Approximate values from a learned model for materials that may not exist:

[ML-RPBE] ZrPd4As2 (P4_2/mnm), (211) slab: H adsorption energy (RPBE) = -0.31 eV
[ML-r2SCAN meta-GGA] CeCu23As8 (P4/nmm), (201) slab: r2SCAN Ead(OOH) = 2.65 eV